rhombohedral Na2Sc3SiS4 (R-3m, no. 166) | ML-DFT (r2SCAN) | bulk elastic modulus: 61 GPa
Fm-3m TiC(100) on P-421c Pd4S(001) | ML-r2SCAN+rVV10 (remark: this method failed a lab check) | work of separation: 3.1 J m-2
TiC(100)/tetragonal TiSi2(001) | ML-r2SCAN+rVV10 (remark: this method failed a lab check) | work of separation: 2.7 J m-2
rhombohedral LiBiSe2 (R-3m, no. 166) | ML-DFT (r2SCAN) | electronic part of the relative permittivity (ε_el): 11
Na4MgCl6 (R-3c) | ML-r2SCAN+rVV10 | predicted energy gap: 5.8 eV
tetragonal In4SnTe5 (I4/mmm, no. 139), neutral Sn vacancy defect (VSn), Sn-rich | ML-r2SCAN+rVV10 | ΔE_f: 0.2 eV
monoclinic SrCuSbSe3 (P21/m, no. 11) | ML-r2SCAN and r2SCAN+rVV10 | electronic part of the relative permittivity (ε_el): 10
SrTiO3(110)/YOF(0001) | ML-r2SCAN+rVV10 with HSE06 band edges | valence-band offset (film minus the substrate): 0.4 eV
crystalline Ru3Hf on amorphous SiO2 | ML-DFT (r2SCAN) (remark: a learned potential made the glass) | unrelaxed W_sep: 2.0 J m-2
a-Si0.77Y0.09La0.08Sc0.06Ox | ML-hybrid DFT (HSE06) (remark: a learned potential made the glass) | predicted band gap (tail states included): 5.9 eV
P2CdSnTeSe3 (Cm), N on Te's site | ML-r2SCAN+rVV10 with HSE06 band edges (remark: further charges may be stable) | (1-/0) defect level above the top of the valence band: 0.0 eV
triclinic Zr10Ni4Pt6In6Ti3Te (P1, no. 1), neutral In vacancy defect (VIn), In-rich | ML-DFT (r2SCAN) | ΔE_f: 3.6 eV
CuAu(101) on GaN(11−20) (wurtzite structure) | ML-r2SCAN+rVV10 (remark: this method failed a lab check) | work of separation: 1.6 J m-2
trigonal K3TlNa6S5 (P31m, no. 157) | ML-r2SCAN+rVV10 | valence-band hole effective mass: 2.9 m_0
orthorhombic Fe3As (Cmcm, no. 63), (010)-oriented surface | ML-RPBE | hydrogen adsorption energy calculated with the RPBE functional: 0.0 eV
tetragonal Na2Ca2Ta3O10 (I4/mmm, no. 139) | ML-DFT (r2SCAN) | bulk elastic modulus: 129 GPa